# Machine-learning estimates for known or invented materials (not first-principles results)

Task: estimate the ML-r2SCAN result for a (10-11) slab of Li<sub>2</sub>CaTiO<sub>4</sub> (lithium calcium titanium oxide) (space group P3<sub>1</sub>21) (from the bulk band edges).
Answer: ionisation energy 5.6 eV

Task: estimate the ML-HSE06 result for the (001) surface of CuSb2F12 (space group P-1) (from the bulk band edges).
Answer: ionisation energy 11.3 eV